crystal & space group & functional & hole effective mass [m₀] \\
\hline
K2Pt(H2O2)(PbN)4 & C2/c & ML-DFT-r2SCAN & 1.01 \\
trigonal BaCr₂O₂(As₂O₇)₂ & P3̄m1, #164 & ML-r2SCAN+U & 6.2 \\
trigonal Na₃Sn₂GeP₃ & P31m, #157 & ML-r2SCAN+rVV10 & 0.57 \\
monoclinic Sc₃AsO₃ & C2/m, #12 & ML-DFT-r2SCAN & 0.39 \\
trigonal HgGaSBr & P3m1, #156 & ML-r2SCAN+rVV10 & 0.62 \\
monoclinic Sr₂P₇I & P2₁/m, #11 & ML-r2SCAN+rVV10 & 1.20 \\
Si2NCl5 & P21/c & ML-r2SCAN+rVV10 & 10.7 \\
tetragonal Bi₂MgNb₂O₉ & I4/mmm, #139 & ML-r2SCAN+rVV10 & 2.02 \\
monoclinic C₈H₁₂S₂Al₄ & P2₁/c, #14 & ML-r2SCAN+rVV10 & 4.5 \\
tetragonal YScH₂O₂ & P4̄m2, #115 & ML-DFT-r2SCAN & 0.96 \\
hexagonal Cs₂Ba₆Cr₂Ru₂O₁₇ & P6₃/mmc, #194 & ML-DFT-r2SCAN & 16.1 \\
CuH18S5N8O8 & C2/c & ML-r2SCAN+rVV10 & 17.7 \\